Q: What does ML-DFT-r2SCAN give for RbLi3AsPbF9 (Fm-3)?
A: The widest phononic band gap is 16 cm⁻¹.

Q: What does ML-DFT-r2SCAN give for Li6 Ru1 S8 W1 (#216)?
A: The widest phononic band gap is 40 cm⁻¹.